Surrogate-model predictions

P21/c MoO2(100) on P63/mmc V2AlC(0001)
functional: ML-r2SCAN+rVV10
ideal work of separation: 3.8 J m⁻²

MoO2(101) [P42/mnm]/YbHg(110) [Pm-3m] interface
functional: ML-r2SCAN+rVV10
ideal work of separation: 2.7 J m⁻²

Fm-3m CoSi2(110) on P6/mmm TaB2(10-12)
functional: ML-r2SCAN+rVV10
ideal work of separation: 3.5 J m⁻²

CuTe(001) [Pmmn]/Sr3Ti2O7(001) [I4/mmm] interface
functional: ML-r2SCAN+rVV10
remark: this method failed a lab check: work of separation
ideal work of separation: 0.3 J m⁻²

Co2MnGa(110) [Fm-3m]/Zr3AlN(001) [Cmcm] interface
functional: ML-r2SCAN+rVV10
ideal work of separation: 3.6 J m⁻²

Pt3Sn(111) deposited on paratellurite-type TeO2(101)
functional: ML-r2SCAN+rVV10
remark: this method failed a lab check: a work of adhesion's change between two substrates
ideal work of separation: 0.8 J m⁻²

Pm-3m TmAu(110) on Pnma Ru2Si(100)
functional: ML-r2SCAN+rVV10
ideal work of separation: 3.7 J m⁻²

As(0001) [R-3m]/TeO2(101) [P41212] interface
functional: ML-r2SCAN+rVV10
remark: this method failed a lab check: work of separation
ideal work of separation: 0.3 J m⁻²

Ru4Si3(001) [Pnma]/YSi2(10-10) [P6/mmm] interface
functional: ML-r2SCAN+rVV10
ideal work of separation: 3.4 J m⁻²

Ba(110) on Si3N4(0001) (β-silicon nitride structure)
functional: ML-r2SCAN+rVV10
remark: this method failed its lab check
ideal work of separation: 2.1 J m⁻²

Pm-3m VIr3(110) on I-42m Cu2ZnGeS4(110)
functional: ML-r2SCAN+rVV10
remark: this method failed a lab check: work of separation
ideal work of separation: 2 J m⁻²

Al2O3(01-12) [R-3c]/IrF3(01-12) [R-3c] interface
functional: ML-r2SCAN+rVV10
ideal work of separation: 1.9 J m⁻²

Sn(110) [I41/amd]/Ti(0001) [P63/mmc] interface
functional: ML-r2SCAN+rVV10
ideal work of separation: 2.9 J m⁻²

F-43m AlP(110) on Fm-3m KH(100)
functional: ML-r2SCAN+rVV10
ideal work of separation: 0.5 J m⁻²

Ta2Se(001) [P4/nmm]/KPrO2(10-14) [R-3m] interface
functional: ML-r2SCAN+rVV10
remark: this method failed a lab check: work of separation
ideal work of separation: 0.4 J m⁻²

RbBr(110) [Fm-3m]/SiC2N4(110) [Pn-3m] interface
functional: ML-r2SCAN+rVV10
ideal work of separation: 0.3 J m⁻²

Fm-3m Ac(111) on P63/mmc ZrNi3(10-10)
functional: ML-r2SCAN+rVV10
ideal work of separation: 3.1 J m⁻²

Cu3Au(111) [Pm-3m]/ThIr5(11-21) [P6/mmm] interface
functional: ML-r2SCAN+rVV10
ideal work of separation: 3.7 J m⁻²

InGaAs2(001) [P-4m2] [zincblende (100)]/BaZrO3(100) [Pm-3m] interface
functional: ML-r2SCAN+rVV10
ideal work of separation: 1.3 J m⁻²

YZn(100) [Pm-3m]/Ir(100) [Fm-3m] interface
functional: ML-r2SCAN+rVV10
ideal work of separation: 5 J m⁻²

AlGa3N4(010) [Cm] [wurtzite (11-20)]/NdNbO4(010) [C2/c] interface
functional: ML-r2SCAN+rVV10
ideal work of separation: 2 J m⁻²

LaSb(100) [Fm-3m]/V2AlC(0001) [P63/mmc] interface
functional: ML-r2SCAN+rVV10
ideal work of separation: 2.4 J m⁻²

P63/mmc Tm(0001) on P42/mnm IrO2(110)
functional: ML-r2SCAN+rVV10
ideal work of separation: 6.3 J m⁻²

P63/mmc Tc(0001) on I4/mmm WSi2(001)
functional: ML-r2SCAN+rVV10
ideal work of separation: 4.5 J m⁻²

Fddd TiSi2(010) on Pm-3m NdCd(111)
functional: ML-r2SCAN+rVV10
ideal work of separation: 2.5 J m⁻²

NiMnSb(110) [F-43m]/Sb2Se3(100) [Pnma] interface
functional: ML-r2SCAN+rVV10
remark: this method failed a lab check: work of separation
ideal work of separation: 1.3 J m⁻²

TiSb2(110) [I4/mcm]/Si2N2O(100) [Cmc21] interface
functional: ML-r2SCAN+rVV10
remark: this method failed a lab check: work of separation
ideal work of separation: 2.6 J m⁻²

NbSe2(0001) [P63/mmc]/HoTl(111) [Pm-3m] interface
functional: ML-r2SCAN+rVV10
ideal work of separation: 1.9 J m⁻²

I4/mmm TiAl3(101) on Pmmm KAuO2(001)
functional: ML-r2SCAN+rVV10
remark: this method failed a lab check: work of separation
ideal work of separation: 0.5 J m⁻²

Ni2Si(101) [Pnma]/Dy(10-10) [P63/mmc] interface
functional: ML-r2SCAN+rVV10
ideal work of separation: 3.6 J m⁻²

Fe(110) deposited on Mn5Si3-type Ti5Si3(10−10)
functional: ML-r2SCAN+rVV10
remark: this method has passed no lab check, and failed one on pairs that react
ideal work of separation: 4.5 J m⁻²

Li(110) [Im-3m]/BaAg5(11-21) [P6/mmm] interface
functional: ML-r2SCAN+rVV10
ideal work of separation: 1.4 J m⁻²